Estimates for ideal, clean interfaces

[ML-estimated r²SCAN+rVV10] Au2O3 (010) [Fdd2]/BaO (100) [Fm-3m] stack: work of separation = 1.82 J/m2
[ML-estimated r²SCAN+rVV10] Pm (0001) [P63/mmc]/SrMg (100) [Pm-3m] stack: work of separation = 1.53 J/m2
[ML-estimated r²SCAN+rVV10] Ru7B3 (10-10) [P63mc]/Re (10-10) [P63/mmc] stack: work of separation = 5.26 J/m2
[ML-estimated r²SCAN+rVV10] Pmmn CuTe(001) on P63/mmc Ti3AlC2(0001): work of separation = 2.39 J/m2
[ML-estimated r²SCAN+rVV10] AuBr (001) [P42/ncm]/PbS (111) [Fm-3m] stack: work of separation = 0.21 J/m2
[ML-estimated r²SCAN+rVV10] CoPt (001) [P4/mmm]/TaN (10-11) [P-62m] stack: work of separation = 3.9 J/m2
[ML-estimated r²SCAN+rVV10] Nd (0001) [P63/mmc]/Cu3PSe4 (010) [Pmn21] stack (remark: this method failed a lab check: work of separation): work of separation = 2.71 J/m2
[ML-estimated r²SCAN+rVV10] Fm-3m ScSe(100) on Fd-3m LuIr2(111): work of separation = 2.67 J/m2